Surrogate-model predictions

wurtzite AlN, Fe on Al's site next to Mn on Al's site by ML-estimated HSE06 -> complex binding energy for total charge 0 0.23 eV
zircon (ZrSiO4), Mn on Si's site next to W on Zr's site by surrogate HSE06 -> association energy for Mn_Si(-1) + W_Zr(0) → Mn_Si–W_Zr(-1) 1.16 eV
θ-Al2O3 [C2/m], copper interstitial beside a beryllium atom occupying an aluminum site by ML-estimated HSE06 -> binding energy (positive if they attract) (Be_Al(0) + Cu_i(+2) → Be_Al–Cu_i(+2)) 1.76 eV
4H-SiC [P63mc], lithium atom at an interstitial site beside gold on the carbon site by surrogate HSE06 -> stabilization energy of the pair in Au_C(-2) + Li_i(+1) → Au_C–Li_i(-1) 1.93 eV
rhombohedral YOF, mobile interstitial Ar with charge 0 by estimated r2SCAN -> long-range migration barrier 1.34 eV
β-gallium oxide [C2/m, No. 12], complex formed by rhenium at the gallium position and the vanadium interstitial by estimated HSE06 -> E_bind for neutral defects (positive means attraction) 0.89 eV
In2O3 [Ia-3], -1 state of H_i, bixbyite by ML-estimated r2SCAN -> migration barrier 1.33 eV
GaAs, +2 state of mobile interstitial Hf, zinc-blende by surrogate HSE06 -> rate-limiting migration barrier 1.93 eV
hexagonal La2O3 [P-3m1], interstitial Co beside a Sr_La substitution by ML-HSE06 -> reaction energy gain for Sr_La(-1) + Co_i(+3) → Sr_La–Co_i(+2) 0.67 eV
rutile SnO2, W on Sn's site next to interstitial Sn by surrogate HSE06 -> complex binding energy for total charge +6 -2.54 eV
germanium, N at a Ge site next to a Li_i interstitial by surrogate HSE06 -> defect-pair binding energy for N_Ge(-1) + Li_i(+1) → N_Ge–Li_i(0) 0.98 eV
TiC [Fm-3m], Pt on the Ti site paired with a Ti vacancy, rock-salt by ML-predicted r2SCAN -> migration barrier 5.09 eV
zinc-blende GaP, Zr-on-Ga substitution and a single Zr atom replacing Ga side by side by estimated HSE06 -> energy lowering upon pairing, Zr_Ga(0) + Zr_Ga(+1) → Zr_Ga–Zr_Ga(+1) 0.28 eV
Hf0.5Zr0.5O2 in hafnia's polar orthorhombic form, with Hf and Zr in alternate (001) planes, Li at a Hf site next to S at an O site by ML-predicted HSE06 -> binding energy (positive if they attract) (Li_Hf(-1) + S_O(+2) → Li_Hf–S_O(+1)) 4.51 eV
anatase TiO2, Sn replacing a Ti atom next to a Cu interstitial by ML-predicted HSE06 (remark: shallow levels aren't counted) -> +3/+2 charge-state transition energy above the VBM 0.56 eV
α-quartz SiO2 [P3221], C interstitial and F at an interstitial site side by side by estimated HSE06 (remark: shallow levels aren't counted) -> ε(-1/-3) above the valence band maximum 6.58 eV
zircon-type HfSiO4, Y substituting for Hf next to La on the Hf sublattice by ML-predicted HSE06 -> reaction energy gain for La_Hf(-1) + Y_Hf(-1) → La_Hf–Y_Hf(-2) -0.32 eV
β-Si3N4, Ag on Si's site next to a vacancy of Si by estimated HSE06 (remark: shallow levels aren't counted) -> E_C − ε(-5/-6) 1.98 eV
o-HfO2 [Pca21], Mo substituting for Hf next to Si on the Hf site by ML-predicted HSE06 -> binding energy (positive if they attract) (Mo_Hf(+1) + Si_Hf(0) → Mo_Hf–Si_Hf(+1)) 0.4 eV
GaSb, interstitially diffusing Si in the +2 charge state, zinc-blende by ML-r2SCAN -> migration energy 0.93 eV
wurtzite GaN, interstitial F directly beside one Na atom in place of a host Ga atom by estimated HSE06 -> charge-conserving binding energy for Na_Ga(-1) + F_i(-1) → Na_Ga–F_i(-2) 0.79 eV
zinc-blende InP [F-43m], Cd on In's site next to interstitial Cu by surrogate HSE06 -> stabilization energy of the pair in Cd_In(-1) + Cu_i(+1) → Cd_In–Cu_i(0) 0.48 eV
ZnO, B on interstitial sites [-1], wurtzite by ML-predicted r2SCAN -> long-range migration barrier 1.34 eV
CdTe [F-43m], interstitial carbon diffusion, zinc-blende, charge +2 by estimated r2SCAN -> migration barrier 0.75 eV
C [Fd-3m], Na interstitial beside interstitial H by estimated HSE06 -> energy lowering upon pairing, H_i(-1) + Na_i(+1) → H_i–Na_i(0) 2.14 eV
crystalline InGaZnO4, with Ga and Zn ordered in rows, one F atom in an interstitial position next to Sn at a site normally held by Zn by ML-predicted HSE06 -> reaction energy gain for Sn_Zn(+2) + F_i(0) → Sn_Zn–F_i(+2) 0.23 eV
fluorite CeO2, nearest-neighbour configuration of the C_O substitutional defect and one Be atom in an interstitial position by estimated HSE06 -> binding energy (positive if they attract) (between neutral defects) 2.7 eV
zinc-blende ZnS [F-43m], Ag_Zn-Mg_Zn complex by ML-HSE06 -> E_B (neutral) 0.1 eV
zinc-blende BAs, vacancy-mediated Nb_B (V_B partner), q = +2 by ML-estimated r2SCAN -> hopping barrier for long-range diffusion 3.91 eV
quartz-type GeO2, Si-on-Ge substitution as a nearest neighbour of Ca on the Ge sublattice by surrogate HSE06 (remark: shallow levels aren't counted) -> depth of the +2/+1 level below the CBM 4.87 eV
C-type Sc2O3, Al_Sc-Mn_Sc pair by surrogate HSE06 (remark: shallow levels aren't counted) -> +2/+1 charge-state transition energy above the VBM 0.86 eV
YF3 [Pnma], interstitial Ge atoms in the +4 charge state, orthorhombic by ML-predicted HSE06 -> migration barrier 2 eV